Wherever a method is named below, the value is a machine-learned estimate of what it would give, not a calculation or measurement. Some random noise has been added.

For a system consisting of the complex formed by a vacant Ge site and Ru at the Si position in zinc-blende Si0.5Ge0.5 (F-43m, cubic, ordered alloy structure), the ML-estimated HSE06 binding energy (positive if they attract) (between neutral defects) is about 2.26 eV.
What does ML-estimated r2SCAN give for the relaxed separation energy per unit area of an overlayer of Mo(110) on SrO-terminated SrTiO₃(001) (cubic perovskite structure) with B at a coverage of 1/3 ML at the buried interface (remark: not checked against measurements)? about 1.61 J/m2.
The predicted segregation energy (energy change on moving the dopant from inside the semiconductor to its most stable interface site) for a single Ni interstitial at the interface of Mo₈P₅ on Si(111) (remark: an idealized interface), using ML-estimated r2SCAN, is -1.35 eV.
Note that the ML-estimated r2SCAN impurity-modified work of separation for the Ta(110)/TiN(001) (rock salt structure) stack with an amount of Mg equivalent to 1/2 ML between the layers (remark: not checked against measurements) is about 1.0 J/m2.
The short answer is that the ML-estimated r2SCAN+rVV10 interfacial work of separation for Ta₂C(011̄1) (anti-CdI2 structure) coated with Y(0001), with Zr at a coverage of 0.83 ML at the boundary (remark: this method has passed no lab check, and failed one on pairs that react) is about 2.40 J/m2.
Going by ML-estimated HSE06, the binding energy of the complex (neutral pair from neutral constituents, energy released on pairing) for a complex of Br on the Se site and Ag on the W site in 2H-WSe2 (#194) should be 2.01 eV.
The ML-estimated HSE06 result for the pair binding energy (positive if bound) for neutral defects of a complex of Si-site vanadium and Pt at an interstitial site in zincblende Si0.5Ge0.5 (ordered alloy) is 1.8 eV.
For interstitial vanadium bound to a vacant site bordered by two In in substitutional positions in diamond-cubic Ge (Fd-3m) (remark: all defects neutral), we find the ML-estimated HSE06 interstitial-to-cluster binding energy to be 2.29 eV.
In the case of Pd on Ge's site next to Se on Ge's site in diamond-cubic Ge (Fd-3m), the binding energy of the complex (neutral defects, energy released on pairing) from ML-estimated HSE06 is about 1.7 eV.
The ML-estimated r2SCAN value of the best-site segregation energy for a single Hf interstitial at the boundary between Si(111) and a film of PdCoO₂ (remark: an idealized interface) is -3.4 eV.
Q: What is the ML-estimated r2SCAN+rVV10 separation energy per unit area (after relaxation, impurity kept on the side that minimizes the energy) for the K(110)-on-N-terminated Ta₂N(0001) (ε-Fe2N structure) interface carrying Zr at an areal density of 12.4 nm^-2 (remark: this method has passed no lab check, and failed one on pairs that react)? A: 0.7 J/m2.
We report the ML-estimated HSE06 pairing energy (neutral defects, isolated defects minus complex) for Bi on P's site next to interstitial Ni in zinc-blende InP (F-43m) as about -0.1 eV.
In ML-estimated r2SCAN, the dopant segregation energy (best interface site relative to the semiconductor interior, negative if the interface is preferred) associated with the HfIr₃ (relaxed from COD 1522740)/Si(001) interface with the Li_i defect (remark: an idealized interface) is -1.1 eV.
As for Sr on Ge's site next to interstitial Sc in zinc-blende SiGe (F-43m, an ordered alloy), the binding energy (positive if they attract) (between neutral defects) with ML-estimated HSE06 comes out at about 3.1 eV.
Turning to Rh(001) deposited over a sheet density of 9.2e14 Mn atoms per cm² on ZnAl₂O₄(001) (spinel structure) (remark: not checked against measurements), the ML-estimated r2SCAN interfacial work of separation amounts to 1.8 J/m2.
The ML-estimated HSE06 complex binding energy (positive = bound) for neutral defects for Sb on Ge's site next to interstitial O in diamond-cubic Ge (Fd-3m) is 0.43 eV.
